Machine-learning estimates, not calculations

{"formula": "wurtzite aluminium nitride", "case": "substitutional oxygen impurity at the nitrogen site paired with an iron interstitial", "xc": "surrogate HSE06", "complex binding energy for neutral pair from neutral constituents (> 0 is attractive) [eV]": 0.75}
{"formula": "bixbyite diindium trioxide", "sg": "Ia-3, cubic", "case": "substitutional arsenic impurity at the oxygen site paired with a hydrogen interstitial", "xc": "ML-HSE06", "complex binding energy for As_O^{+3} + H_i^{+1} ⇌ (As_O–H_i)^{+4} (> 0 is attractive) [eV]": -0.69}
{"formula": "alpha-quartz silicon(IV) oxide", "case": "substitutional carbon impurity at the oxygen site paired with a substitutional scandium impurity at the silicon site", "xc": "surrogate HSE06", "complex binding energy for Fermi energy at mid-gap (> 0 is attractive) [eV]": 0.09}
{"formula": "4H-carborundum", "case": "chromium interstitial paired with a nitrogen interstitial", "xc": "ML-estimated HSE06", "complex binding energy for Cr_i^{+2} + N_i^{0} ⇌ (Cr_i–N_i)^{+2} (> 0 is attractive) [eV]": 1.67}
{"formula": "rutile titanium(IV) oxide", "case": "substitutional boron impurity at the titanium site paired with a substitutional boron impurity at the titanium site", "xc": "ML-estimated HSE06", "complex binding energy for Fermi level at the host's own trapped hole's level (> 0 is attractive) [eV]": 0.89}
{"formula": "monoclinic HfO2", "sg": "P21/c", "case": "Ag on Hf's site next to N on O's site", "xc": "estimated HSE06", "complex binding energy for neutral pair from neutral constituents (> 0 is attractive) [eV]": 3.88}
{"formula": "diamond-cubic germanium", "case": "arsenic substitutional paired with a vanadium interstitial", "xc": "surrogate HSE06", "complex binding energy for As_Ge^{+1} + vanadium_i^{0} + e⁻ ⇌ (As_Ge–vanadium_i)^{0} (> 0 is attractive) [eV]": 0.44}
{"formula": "sphalerite (zinc monosulfide)", "case": "substitutional arsenic impurity at the zinc site paired with a substitutional indium impurity at the zinc site", "xc": "surrogate HSE06", "complex binding energy for As_Zn^{-1} + In_Zn^{+1} ⇌ (As_Zn–In_Zn)^{0} (> 0 is attractive) [eV]": 0.65}
{"formula": "indium gallium zinc oxide", "sg": "P2/m, monoclinic", "case": "substitutional phosphorus impurity at the indium site paired with a substitutional tantalum impurity at the zinc site, modeled as an ordered alloy", "xc": "surrogate HSE06", "complex binding energy for P_In^{+2} + Ta_Zn^{+1} ⇌ (P_In–Ta_Zn)^{+3} (> 0 is attractive) [eV]": 0.01}
{"formula": "α-aluminum(III) oxide", "sg": "R-3c, rhombohedral", "case": "substitutional carbon impurity at the aluminum site paired with a substitutional tantalum impurity at the aluminum site", "xc": "ML-predicted HSE06", "complex binding energy for C_Al^{0} + Ta_Al^{+1} ⇌ (C_Al–Ta_Al)^{+1} (> 0 is attractive) [eV]": 2.35}
{"formula": "cubic diamond (carbon)", "case": "boron substitutional paired with the vacancy", "xc": "ML-estimated HSE06", "complex binding energy for B_C^{-1} + V_C^{+2} ⇌ (B_C–V_C)^{+1} (> 0 is attractive) [eV]": 3.79}
{"formula": "zinc-blende GaAs", "sg": "F-43m", "case": "interstitial C next to interstitial Cu", "xc": "surrogate HSE06", "complex binding energy for neutral pair from neutral constituents (> 0 is attractive) [eV]": 1.29}